formula & space group & system & method & result \\
\hline
Fe₂VBaAs₂O₁₂ & C2/m & - & ML-r2SCAN+U shifted to the HSE06 gap & Δn at 589 nm 0.181 \\
Al28NiIr3 & Pmm2 & - & ML-r2SCAN & magnitude of the spin polarization at the Fermi level 2.1 % \\
Cr₃Ti₂S₆ (chromium titanium sulfide) & R3̄ & - & ML-r2SCAN+rVV10 & imaginary part of the dielectric constant due to interband transitions at 2 eV 6.8 \\
Li-Mn-V-Ni compound Li₃MnV₂Ni₆ & I4̄m2 & - & ML-r2SCAN & transverse sound velocity 3.15 km s⁻¹ \\
Cs₃SO₃F₃ & R3 & - & ML-r2SCAN & volume per atom 21.7 A^3/atom \\
K₂Sn₄O₉ (potassium tin oxide) & C2/m & - & ML-r2SCAN shifted to the HSE06 gap & birefringence in the long-wavelength limit 0.038 \\
CaIr₆Si₂ (calcium iridium silicide) & P4/mmm & - & ML-r2SCAN & elastic tensor component C13 157 GPa \\
Rh₅RuGa₂Nb₄Mg₂ & P6̄ & - & ML-r2SCAN & imaginary part of the dielectric constant due to interband transitions at 1 eV 37.6 \\
NiGa₂SrP₂O₁₀ & R3m & at 300 K & ML-r2SCAN+U & lattice thermal conductivity along [001] 2.37 W/(m K) \\
LiTl₂F₇ (lithium thallium fluoride) & R3̄m & - & ML-r2SCAN + spin-orbit coupling & E_g (r2SCAN+SOC) 2.63 eV \\
Ag₄InBiO (silver indium bismuth oxide) & Cmcm & - & ML-r2SCAN+rVV10 & spin-orbit-corrected formation energy per atom -0.13 eV/atom \\
Sc-Ga-Al compound Sc₅Ga₂Al₁₂ & Immm & - & ML-r2SCAN & imaginary part of the dielectric constant due to interband transitions at 3 eV 19.6 \\
AsIn₅Sn & P4/mmm & - & ML-r2SCAN & imaginary part of the dielectric constant due to interband transitions at 0.5 eV 125 \\
Ba₈Sb₄OF₂ & I4/mmm & - & ML-r2SCAN+rVV10 & ab-plane effective electron mass 0.240 m_0 \\
Ba₃ScLa₉O₁₈ (barium scandium lanthanum oxide) & P6₃/m & - & ML-r2SCAN shifted to the HSE06 gap & estimated E_onset − E_g 0.361 eV \\
RaSiS₃ & Pna2₁ & - & ML-r2SCAN & max. phonon frequency 609 1/cm \\
Ra₃Ga₂Hf₄O₁₄ (radium gallium hafnium oxide) & P321 & - & ML-r2SCAN & bulk modulus divided by modulus of rigidity 2.14 \\
CuAs₂ (copper arsenide) & C2/c & - & ML-r2SCAN & vibrational zero-point energy 29.9 meV/atom \\
Ga₂InGe (gallium indium germanide) & P4/mmm & - & ML-r2SCAN & VLT (10 nm film) 9.2 % \\
La3NiB18Sb2 & P6/m & - & ML-r2SCAN & reflectance at the dip 34.0 % \\
K₂Cu₄LiSb₃ (potassium copper lithium antimonide) & P4̄m2 & - & ML-r2SCAN & √⟨v_F²⟩ 6.42 ×10⁵ m/s \\
BaLaZnO₅Ga & P4bm & - & ML-r2SCAN and HSE06 & maximum longitudinal piezoelectric voltage coefficient 57 mV m/N \\
AuGeSiP₃ & Cm & - & ML-r2SCAN & θ_Debye 351 K \\
FePBa₄F & C2/c & - & ML-r2SCAN+U & Debye velocity 1.61 km s⁻¹ \\